Formula	Symmetry	System	Method	Result
Ti2MgAl3	Cmmm	(131) surface	ML-DFT (r2SCAN)	E$_{ad}$ of O using r²SCAN -2.75 eV
Be$_6$NiPd$_2$	P-3m1, no. 164	(0001) surface	an ML model of the study of adsorption in HSE06+D4 (starting from r²SCAN's structures)	H adsorption energy (HSE06+D4) -0.52 eV
Ni$_2$Sc$_3$Zr	Pmc2$_1$, no. 26	(110) surface	an ML model of the study of adsorption in HSE06+D4 (starting from r²SCAN's structures)	H adsorption energy (HSE06+D4) -1.24 eV
P2InS4I	C2/m	(10-1) surface	ML-RPBE	DFT (RPBE) adsorption energy for H* 0.78 eV